Estimates, from a fitted model

Columns: ML-estimated band gap energy [electron volts]; ML-estimated bulk modulus B [GPa]; ML-estimated atomic volume [Å³ per atom]; ML-estimated formation enthalpy [eV/atom]; ML-estimated elastic modulus [GPa]
Pna2₁ RbSnPO₅ | 4.7 79 14.49 -2.37 120
DyAgSe₂ | 1.8 56 24.8 -1.36 62
PtSSi | 1.5 180 16.04 -0.80 220
Cmcm Rb0.85Tl0.15CuO2 | 1.4 38 17.93 -1.09 42
InGa₀.₉Al₂.₁N₄ | 3.5 180 11.79 -1.01 250
InIrHSeO₇ | 2.5 54 12.87 -1.10 68
YBiP₂O₈ | 4.5 90 12.99 -2.66 120
Ba6Nb2O11 | 3.8 80 17.41 -3.11 100